According to ML-r2SCAN with HSE06 band edges, a film of Pd3B on InAlP2(001) (remark: this method failed a lab check) has an electron barrier of 1.21 eV.
According to ML-DFT (r2SCAN), Mn and Y on each other's sites in YTi4Mn2 [I4/mmm] (charge: 0) has an energy to exchange two nearby atoms of 1.79 eV.